Surrogate-model predictions

* cubic BP (100) with a tetragonal Hf2Si (001) overlayer: surrogate r2SCAN+rVV10 (remark: this method failed a lab check: work of separation) work of interfacial separation 4.96 J m⁻²
* tetragonal CdGeAs2 (110) with a hexagonal Ru (0001) overlayer: surrogate r2SCAN+rVV10 (remark: this method failed a lab check: work of separation) work of interfacial separation 2.8 J m⁻²
* Pnma TiSi(001) on Pnma Ni2Si(001): surrogate r2SCAN+rVV10 work of interfacial separation 3.53 J m⁻²
* La (001) on CaZrO3 (001) (orthorhombic perovskite structure): surrogate r2SCAN+rVV10 (remark: this method failed a lab check: a work of adhesion's change between two substrates) work of separation (WoS) 1.37 J m⁻²
* I4/mcm Ta5Ge3(110) on Pnma Nb2C(100): surrogate r2SCAN+rVV10 work of interfacial separation 4.67 J m⁻²
* Fm-3m Co(111) on Fm-3m NbC(100): surrogate r2SCAN+rVV10 work of interfacial separation 3.25 J m⁻²
* trigonal CaZn2P2 (10-11) with a trigonal SrMg2As2 (0001) overlayer: surrogate r2SCAN+rVV10 work of interfacial separation 0.91 J m⁻²
* cubic HfIr3 (100) with a cubic Ag (110) overlayer: surrogate r2SCAN+rVV10 work of interfacial separation 3.39 J m⁻²